At the ML-r2SCAN level, Cs2TiI6O18 (R-3, no. 148) shows an electron effective mass m* of 5.1 m0.

At the ML-r2SCAN+rVV10 level, LiNa2VSe4 (I-42m) shows an electron effective mass m* of 1.47 m0.

At the ML-r2SCAN+U level, V2CoH6C4O11 (P2, no. 3) shows an electron effective mass m* of 23.5 m0.

According to ML-r2SCAN, YNbO4 (I41/a) has an electron effective mass m* of 3.2 m0.

According to ML-r2SCAN, hafnium zirconium indium oxide (HfZrIn4O10) (Pnma, no. 62) has an electron effective mass m* of 0.32 m0.

At the ML-r2SCAN+rVV10 level, Cs3Rb2Na2I13 (P42/nmc) shows an electron effective mass m* of 0.94 m0.

According to ML-r2SCAN+rVV10, Al2Te2BrCl (Cm, no. 8) has an electron effective mass m* of 0.43 m0.

At the ML-r2SCAN+rVV10 level, ScTlSeS (P1, no. 1) shows an electron effective mass m* of 0.95 m0.